Properties predicted by machine learning for materials that may not exist (not first-principles results):

Q: What does ML-HSE06 with spin–orbit coupling give for GaSb/Hg0.25Cd0.25Mg0.5S0.4375Se0.5625 on InP(001) (remark: this method failed a lab check)?
A: The valence band step from the second layer to the first layer is 1.99 eV.

Q: What does ML-r2SCAN+rVV10 give for monoclinic RhNi₂Ba₈ (space group C2/m)?
A: The shear modulus μ is 5.5 GPa.

Q: What does ML-r2SCAN+rVV10 give for orthorhombic ZnCa₂P₂ (space group Cmc2₁)?
A: The m_e* is 0.40 mₑ.

Task: estimate the ML-r2SCAN+rVV10 with HSE06 band edges result for the silver(001)/scheelite-structured lead tungstate (001) interface.
Answer: Φ_Bn 1.09 eV

Q: What does ML-DFT (r2SCAN) give for trigonal V₄Ce₃Cs₆P₂O₂₄ (space group P3̄m1)?
A: The formation energy per atom is -2.81 eV atom⁻¹.

Q: What does ML-DFT (r2SCAN) give for the (211) facet of tetragonal Mo₇Zn₁₄V₃O₄₂ (space group P4/m)?
A: The VBM depth below vacuum is 6.18 eV.

Q: What does ML-DFT (r2SCAN) give for the (100) facet of monoclinic W₃Ga₂Mg₉ (space group P2/m)?
A: The WF is 3.63 eV.

Task: estimate the ML-DFT (r2SCAN) result for orthorhombic C₈Ca₂Al (space group Immm).
Answer: formation energy per atom -0.12 eV atom⁻¹

Q: What does ML-DD-RSH-CAM with spin-orbit coupling give for Rb3Rh2I9 (space group Pbcn)?
A: The estimated band gap is 2.35 eV.

Task: estimate the ML-r2SCAN+rVV10 with HSE06 band edges result for the nickel(111)/paratellurite-structured tellurium dioxide (101) interface.
Answer: Φ_Bn 1.76 eV

Task: estimate the ML-DFT (r2SCAN) result for amorphous Ni₇₀Zn₂₅B₅ alloy (remark: a learned potential made the glass).
Answer: mass density 8.63 g/cm³

Q: What does ML-DFT (r2SCAN) give for the (101̄) facet of monoclinic LaPO (space group P2₁/m)?
A: The WF is 3.19 eV.

Task: estimate the ML-r2SCAN+rVV10 with HSE06 band edges result for Zn_{Mg} in orthorhombic ordered Mg₀.₅Zn₀.₅Se (space group Pmn2₁) (growth conditions most conducive to defect formation) (remark: further charges may be stable).
Answer: energy of defect formation with the Fermi level at the gap centre -0.04 eV

Q: What does ML-r2SCAN+rVV10 with HSE06 band edges give for cubic calcium oxide (100) with a cubic calcium selenide (100) overlayer?
A: The valence band step from the substrate to the film is 1.15 eV.

Q: What does ML-DFT (r2SCAN) give for orthorhombic PdVSb (space group Pma2)?
A: The shear modulus μ is 39.8 GPa.

Q: What does ML-r2SCAN+rVV10 with HSE06 band edges give for the platinum(111)/orthorhombic perovskite-structured sodium tantalate (010) interface?
A: The Φ_Bn is 1.32 eV.

Task: estimate the ML-DFT (r2SCAN) result for a neutral N vacancy in HfTi5N4 (space group C2/m) (N-rich).
Answer: E_f 3.97 eV

Q: What does ML-r2SCAN with hybrid band edges give for the amorphous Ti₀.₆Hf₀.₄O₂/germanium interface (remark: a learned potential made the glass; this method failed a lab check)?
A: The conduction band offset (CBO, the insulator relative to the semiconductor) is 1.49 eV.

Q: What does an ML model of a dielectric-dependent hybrid with spin–orbit coupling give for the KTa₀.₅Nb₀.₅O₃/strontium hafnate interface, pseudomorphic on SrTiO₃(001) (remark: this method failed a lab check)?
A: The valence band step from the second layer to the first layer is 0.19 eV.

Q: What does ML-DFT (r2SCAN) give for MgPb on amorphous HfO2 (remark: a learned potential made the glass)?
A: The unrelaxed W_sep is 1.54 J m⁻².

Q: What does ML-r2SCAN+rVV10 give for neutral V_{Pt} in rhombohedral Cu₃Pt₄ (space group R3) (Pt-rich)?
A: The E_f is 1.11 eV.

Q: What does ML-DFT (r2SCAN) give for cubic Sn₁₂SrNa₁₀ (space group I4̄3m)?
A: The m_e* is 0.47 mₑ.

Task: estimate the ML-DFT (r2SCAN) result for the (001) facet of tetragonal SnAg₅Y (space group P4/mmm).
Answer: WF 4.38 eV

Q: What does ML-DFT (r2SCAN) give for tetragonal ordered Hf₀.₅Zr₁.₅Ga (space group P4/mmm)?
A: The shear modulus μ is 45.5 GPa.